Estimates from a network trained on simulations (not simulated directly)

When Sc2Mn2Si2C in Cmmm is calculated with ML-r2SCAN meta-GGA, the total DOS at the Fermi energy is 0.43 per eV per atom.

We ran ML-r2SCAN meta-GGA on a neutral Y vacancy (VY) in YNb3O9 in P2_1/m, No. 11 (Y-rich) and found that its E_f (unrelaxed) is 17 eV.

When TlLaW2O8 in P2, No. 3 (at 300 K) is calculated with ML-r2SCAN meta-GGA, the lattice thermal conductivity κ_L for 100 nm grains is 1.1 W/(m·K).

We ran ML-r2SCAN meta-GGA on Co3ScSnS2 (01-12) in R-3m, No. 166 (from the bulk band edges) and found that its electron affinity χ is 4.0 eV.